Surrogate-model predictions

formula, symmetry, system, theory, result
3C-SiC, F-43m, Sn occupying one C site adjacent to the Li interstitial, ML-estimated HSE06, pair binding energy (Sn_C(+1) + Li_i(+1) → Sn_C–Li_i(+2)) 0.08 eV
monoclinic HfO2, -, first-neighbour pair formed by interstitial Li and substitutional Ag on the Hf site, surrogate HSE06, energy released by the reaction Ag_Hf(-1) + Li_i(+1) → Ag_Hf–Li_i(0) 0.95 eV